Within ML-r2SCAN+rVV10 on a learned potential's paths, migration of the Zn interstitial in zinc monoselenide (ZnSe) (No. 186) (ion charge: 2, path: the easiest) is found to have a diffusion energy barrier of 0.46 eV.
Within ML-r2SCAN+rVV10 on a learned potential's paths, migration of the S interstitial in mercury(II) sulfide (HgS) (No. 216) (path: the easiest) is found to have a diffusion energy barrier of 0.15 eV.
Within ML-r2SCAN+rVV10 on a learned potential's paths, Mn migration by the vacancy mechanism in Mn4Te3Se (P-43m) (charge: 2, path: the easiest) is found to have a diffusion energy barrier of 0.72 eV.
Migration of the Si interstitial in zirconium disilicide (ZrSi2) (No. 63) (path: the easiest) was studied in ML-r2SCAN on a learned potential's paths, where its diffusion energy barrier equals 0.83 eV.
Within ML-HSE06 on a learned potential's paths, Ba migration by the interstitial mechanism in Ba4Zr3TiO12 (I4mm) (charge: 2, path: the easiest) is found to have a diffusion energy barrier of 0.15 eV.
Within ML-HSE06 on a learned potential's paths, Zn migration by the vacancy mechanism in MgZnTe2 (P-4m2) (charge: 2, path: the easiest) is found to have a diffusion energy barrier of 1.06 eV.
Within ML-HSE06 on a learned potential's paths, vacancy-mediated O self-diffusion in Nb2Nd3O14Sm3 (No. 12) (ion charge: -2, path: the easiest) is found to have a diffusion energy barrier of 0.67 eV.
Within ML-HSE06 on a learned potential's paths, vacancy-mediated Be self-diffusion in Be4SSe3 (No. 216) (ion charge: 2, path: the easiest) is found to have a diffusion energy barrier of 1.55 eV.